Machine-learning estimates, not calculations

| Crystal | Symmetry | Case | Theory | Result |
|---|---|---|---|---|
| elemental silicon | - | Co–Mn defect pair (Co_i–Mn_i) | ML-HSE06 | binding energy (positive if they attract) (Co_i(+1) + Mn_i(0) → Co_i–Mn_i(+1)) 0.47 eV |
| alpha-quartz germanium(IV) oxide | P3121 | K–N defect pair (K_i–N_i) | ML-estimated HSE06 | binding energy (positive if they attract) (K_i(+1) + N_i(-2) → K_i–N_i(-1)) 2.54 eV |
| indium gallium zinc oxide | P2/m | Be–Si defect pair (BeZn–SiGa), modeled as an ordered alloy | surrogate HSE06 | binding energy (positive if they attract) (Be_Zn(0) + Si_Ga(+1) → Be_Zn–Si_Ga(+1)) 0.07 eV |
| CuAu-type InGaAs2 | - | Si–W defect pair (SiIn–WIn), modeled as an ordered alloy | surrogate HSE06 | binding energy (positive if they attract) (Si_In(+1) + W_In(+1) → Si_In–W_In(+2)) -0.23 eV |
| gallium mononitride | - | Cd–La defect pair (CdGa–LaGa) | ML-HSE06 | binding energy (positive if they attract) (Cd_Ga(-1) + La_Ga(0) → Cd_Ga–La_Ga(-1)) 0.03 eV |
| 4H-carborundum | P63mc | Fe–Sb defect pair (FeC–SbC) | surrogate HSE06 | binding energy (positive if they attract) (Fe_C(-2) + Sb_C(+1) → Fe_C–Sb_C(-1)) 0.9 eV |
| monoclinic hafnium(IV) oxide | - | S–K defect pair (S_O–K_i) | estimated HSE06 | binding energy (positive if they attract) (between neutral defects) 0.38 eV |
| A-lanthanum sesquioxide | - | F–Fe defect pair (FO–FeLa) | ML-estimated HSE06 | binding energy (positive if they attract) (F_O(+1) + Fe_La(+1) → F_O–Fe_La(+2)) 0.11 eV |
| cubic diamond (carbon) | - | N–Cl defect pair (N_C–Cl_i) | ML-HSE06 | binding energy (positive if they attract) (N_C(+1) + Cl_i(+1) → N_C–Cl_i(+2)) -0.22 eV |
| rutile tin(IV) oxide | P42/mnm | Si–C defect pair (Si_Sn–C_i) | estimated HSE06 | binding energy (positive if they attract) (between neutral defects) 1.44 eV |
| Si2N2O | Cmc21 | Be on Si's site next to F on O's site | estimated HSE06 | binding energy (positive if they attract) (Be_Si(0) + F_O(+1) → Be_Si–F_O(+1)) 1.5 eV |
| cubic boron monoarsenide | F-43m | Lu–H defect pair (Lu_B–H_i) | estimated HSE06 | binding energy (positive if they attract) (Lu_B(0) + H_i(-1) → Lu_B–H_i(-1)) 0.42 eV |
| β-gallium sesquioxide | - | Ti–Fe defect pair (Ti_Ga–Fe_i) | ML-predicted HSE06 | binding energy (positive if they attract) (Fermi level at the conduction band's bottom) 0.03 eV |
| aluminium nitride | - | Fe–vacancy defect pair (FeAl–VN) | surrogate HSE06 | binding energy (positive if they attract) (Fe_Al(0) + v_N(+2) → Fe_Al–v_N(+2)) 0.76 eV |
| cubic diindium trioxide | - | Be–Be defect pair (BeIn–BeIn) | surrogate HSE06 | binding energy (positive if they attract) (Fermi level at the conduction band's bottom) -0.27 eV |
| zinc-blende SiGe | - | Bi–vacancy defect pair (BiSi–VGe), modeled as an ordered alloy | ML-HSE06 | binding energy (positive if they attract) (between neutral defects) 2.32 eV |
| gallium monoarsenide | - | Si–N defect pair (Si_As–N_i) | estimated HSE06 | binding energy (positive if they attract) (Si_As(-1) + N_i(+1) → Si_As–N_i(0)) 1.05 eV |
| monoclinic ZrO2 | P21/c | C on Zr's site next to interstitial Cu | surrogate HSE06 | binding energy (positive if they attract) (C_Zr(0) + Cu_i(+1) → C_Zr–Cu_i(+1)) 1.5 eV |
| 2H-moly disulfide | P63/mmc | Li–N defect pair (LiMo–NS) | ML-predicted HSE06 | binding energy (positive if they attract) (Li_Mo(-1) + N_S(-1) → Li_Mo–N_S(-2)) 0.12 eV |
| tetragonal strontium titanium trioxide | I4/mcm | Fe–Li defect pair (FeTi–LiTi) | ML-predicted HSE06 | binding energy (positive if they attract) (Fe_Ti(-1) + Li_Ti(-1) → Fe_Ti–Li_Ti(-2)) 0.11 eV |
| theta-aluminum(III) oxide | C2/m | Cd–Te defect pair (CdAl–TeO) | ML-estimated HSE06 | binding energy (positive if they attract) (Cd_Al(-1) + Te_O(+1) → Cd_Al–Te_O(0)) 1.16 eV |
| zinc monoxide | - | C–Si defect pair (CO–SiZn) | ML-HSE06 | binding energy (positive if they attract) (between neutral defects) 2.23 eV |
| gallium monophosphide | - | Ti–Zn defect pair (TiGa–ZnGa) | estimated HSE06 | binding energy (positive if they attract) (Ti_Ga(+1) + Zn_Ga(-1) → Ti_Ga–Zn_Ga(0)) 0.42 eV |
| alpha-quartz silicon(IV) oxide | P3221 | B–vacancy defect pair (BSi–VSi) | estimated HSE06 | binding energy (positive if they attract) (B_Si(0) + v_Si(0) → B_Si–v_Si(0)) 1.58 eV |